Task: estimate the ML-r2SCAN result for Tc9Lu7O27 in P-31m.
Answer: shear modulus 89 GPa

Q: What does ML-r2SCAN give for Ag3SrH3F3 in Cm?
A: The shear modulus is 17 GPa.

Task: estimate the ML-r2SCAN result for C2NO3F9 in P-31m.
Answer: shear modulus 4.1 GPa

Task: estimate the ML-r²SCAN+rVV10 result for C2H2MgO4 in P21.
Answer: shear modulus 22 GPa

Q: What does ML-r²SCAN+rVV10 give for ordered Hf1.5Zr1.5Cd2O8 in Fdd2?
A: The shear modulus is 68 GPa.

Task: estimate the ML-r2SCAN result for NiCoFeMn in F-43m.
Answer: shear modulus 96 GPa

Task: estimate the ML-r2SCAN result for CaBi2S4 in C2/c.
Answer: shear modulus 16 GPa

Task: estimate the ML-r2SCAN result for Sn2GaIn6 in C2/m.
Answer: shear modulus 7 GPa

Task: estimate the ML-r2SCAN result for BaAuTi2 in P4/mmm.
Answer: shear modulus 24 GPa

Task: estimate the ML-r2SCAN result for MoTh2HfO6 in R3.
Answer: shear modulus 66 GPa

Task: estimate the ML-r2SCAN result for Pb4O(PO4)2 in P21/c.
Answer: shear modulus 20 GPa

Q: What does ML-r2SCAN give for BiInSr8Te6 in Pnma?
A: The shear modulus is 20 GPa.

Q: What does ML-r2SCAN give for Nb2ScP in Cmcm?
A: The shear modulus is 77 GPa.

Task: estimate the ML-r2SCAN result for Mn2Co2Rh2InGa in P-4m2.
Answer: shear modulus 76 GPa

Task: estimate the ML-r2SCAN result for Bi5GaAu4 in C2/m.
Answer: shear modulus 14 GPa

Task: estimate the ML-r2SCAN result for IrRuBaSi2 in I-4m2.
Answer: shear modulus 58 GPa